Surrogate-model predictions for possibly hypothetical materials.

Compound, Functional, Remark, Static dielectric constant
amorphous 85Al₂O₃–15P₂O₅ (mol%), ML-r2SCAN, a learned potential made the glass, 7.37
amorphous Ta86Ba14 oxide, ML-r2SCAN, a learned potential made the glass, 18.3
amorphous Hf36Si33Al31 oxide, ML-r2SCAN, a learned potential made the glass, 9.6
amorphous As₂₂Nb₁₆Te₆₂, ML-r2SCAN, a learned potential made the glass, 25.1